Machine-learning estimates, not calculations

formula & symmetry & system & functional & remark & result \\
\hline
baddeleyite-type hafnium(IV) oxide & - & copper–oxygen complex (Cu(i)–O(i)) & ML-predicted HSE06 & - & complex binding energy for EF = Ev + Eg/2 (positive means attraction) 1.04 eV \\
2H-moly disulfide & #194 & carbon–tin complex (CMo–SnMo) & ML-predicted HSE06 & - & complex binding energy for (C(Mo)–Sn(Mo))⁻³ formed from C(Mo)⁻¹ + Sn(Mo)⁻² (positive means attraction) -0.12 eV \\
rhombohedral lanthanum aluminium oxide & #167 & calcium–zinc complex (CaLa–ZnAl) & ML-predicted HSE06 & shallow levels aren't counted & (0/-1) CTL below the CBM 4.66 eV \\
corundum (aluminum(III) oxide) & - & potassium–lithium complex (KAl–LiAl) & ML-estimated HSE06 & shallow levels aren't counted & (-2/-3) CTL above the VBM 2.82 eV \\
2H-tungsten(IV) selenide & - & rhenium–sulfur complex (ReW–SSe) & ML-predicted HSE06 & - & complex binding energy for (Re(W)–S(Se))⁺¹ formed from Re(W)⁺¹ + S(Se)⁰ (positive means attraction) -0.13 eV \\
elemental silicon-I & - & selenium–fluorine complex (Se(Si)–F(i)) & ML-estimated HSE06 & shallow levels aren't counted & donor ionization energy (+1/0) 0.03 eV \\
HfSiO4 & I41/amd & Cu on Si's site next to In on Hf's site & ML-HSE06 & - & complex binding energy for neutral pair from neutral constituents (positive means attraction) 0.81 eV \\
c-diindium trioxide & - & gallium–manganese complex (Ga(In)–Mn(i)) & estimated HSE06 & - & complex binding energy for (Ga(In)–Mn(i))⁺³ formed from Ga(In)⁰ + Mn(i)⁺³ (positive means attraction) 0.61 eV \\